Surrogate-model predictions for materials that may not exist (not calculations)

When MgAl2SeS3 (C2/c) is calculated with ML-r2SCAN shifted to the HSE06 gap, the n at 589 nm is 2.3.